Estimates, from a fitted model

# ML-estimated bandgap [eV]; ML-estimated static dielectric constant ε_s
Ge$_{3}$O$_{10}$RuW | 1.93 14
Ag$_{3}$LiS$_{4}$V | 1.65 7.3
Bi$_{0.4}$Sb$_{1.6}$O$_{2.73}$S$_{0.27}$ | 2.61 30
Cs2WCl5.43O0.57 | 1.25 6.7
Co(BrO3)2 | 3.73 6.0
MgTe$_{4}$Tm$_{2}$ | 1.56 13
BaCuHS | 2.39 12
Rb3Au0.75Bi0.25O | 1.16 10